ML-r2SCAN+rVV10 with HSE06 band edges gives GaS(0001) covered by YSb(100) (remark: this method failed a lab check) a Schottky barrier to the conduction band of 0.27 eV.

ML-r2SCAN+rVV10 with HSE06 band edges predicts that monolayer Sb2Te3 on V(110) (remark: this method failed a lab check) has a Schottky barrier to the conduction band of -0.18 eV.

ML-r2SCAN meta-GGA gives a (001)-oriented Si₂Se₃ surface in Cm a surface formation energy of 0.04 J/m².

ML-r2SCAN with HSE06's shift gives non-crystalline Si–Al–O–N (36.7 at.% Si, 5.5 at.% Al, 9.8 at.% O and 47.9 at.% N) (remark: a learned potential made the glass; this method failed a lab check) an estimated band gap energy by the Tauc method of 4.75 eV.

ML-r2SCAN+U predicts that UTlAgF₇ in Pnnm has an estimated electronic band gap of 2.01 eV.

ML-r2SCAN+rVV10 predicts that HfCl₂ in R3m has an average electron effective mass of 0.89 mₑ.

an ML model of the study of a defect (r2SCAN, against HSE06's band edges) predicts that a N substitutional on Se (N_{Se}) in Al₂Se₃ in P2₁/m (remark: further charges may be stable) has a ΔEf of the defect at midgap under optimal growth conditions for its formation of 1.05 eV.

ML-r2SCAN+rVV10 gives La₉Se₃N₂ in P-3m1 a formation energy per atom of -1.36 eV/atom.